CoSn3(PO4)4 (space group Pm); ML-r2SCAN+U; maximum local spin magnetic moment μ$_{spin}$ within a sphere: 2.63 μ_B
Ba$_2$V$_3$F$_{12}$ (space group C2/c, #15); ML-r2SCAN+U; maximum local spin magnetic moment μ$_{spin}$ within a sphere: 1.86 μ_B
Mn$_2$IrSe$_6$ (space group P$\bar{1}$, #2); ML-r2SCAN+rVV10; maximum local spin magnetic moment μ$_{spin}$ within a sphere: 3.29 μ_B
V$_3$WMo$_3$ (space group P2$_1$/m, #11); ML-DFT-r2SCAN; maximum local spin magnetic moment μ$_{spin}$ within a sphere: 0.64 μ_B
ScHfFe (space group Amm2, #38); ML-DFT-r2SCAN; maximum local spin magnetic moment μ$_{spin}$ within a sphere: 2.13 μ_B
Ho$_3$Fe$_9$Sb$_8$P$_4$O$_{48}$ (space group P$\bar{1}$, #2); ML-r2SCAN+U (remark: 4f moments left out); maximum local spin magnetic moment μ$_{spin}$ within a sphere: 4.03 μ_B
Ti$_2$Rh$_5$Ir (space group Amm2, #38); ML-DFT-r2SCAN; maximum local spin magnetic moment μ$_{spin}$ within a sphere: 0.34 μ_B
VW$_2$O$_9$ (space group Cmc2$_1$, #36); ML-r2SCAN+U+rVV10; maximum local spin magnetic moment μ$_{spin}$ within a sphere: 0.59 μ_B
CaCoSi$_2$O$_6$ pyroxene; ML-r2SCAN+U; maximum local spin magnetic moment μ$_{spin}$ within a sphere: 2.63 μ_B
NiRh4IrGa2 (space group P4/mmm); ML-DFT-r2SCAN; maximum local spin magnetic moment μ$_{spin}$ within a sphere: 0.84 μ_B
TlCoPdF$_5$ (space group Imma, #74); ML-r2SCAN+U; maximum local spin magnetic moment μ$_{spin}$ within a sphere: 2.62 μ_B
YMn3Ga4Cu3Pt7 (space group P4/mmm); ML-DFT-r2SCAN; maximum local spin magnetic moment μ$_{spin}$ within a sphere: 4.04 μ_B
Cd$_3$Co$_2$WO$_9$ (space group P$\bar{3}$m1, #164); ML-r2SCAN+U; maximum local spin magnetic moment μ$_{spin}$ within a sphere: 2.35 μ_B
Ni2FeNbO6 (space group R3); ML-r2SCAN+U; maximum local spin magnetic moment μ$_{spin}$ within a sphere: 3.96 μ_B
PrVAl4 (space group P6/mmm); ML-DFT-r2SCAN (remark: 4f moments left out); maximum local spin magnetic moment μ$_{spin}$ within a sphere: 1.78 μ_B
MnI$_2$O$_7$ (space group P2$_1$/c, #14); ML-r2SCAN+U; maximum local spin magnetic moment μ$_{spin}$ within a sphere: 4.02 μ_B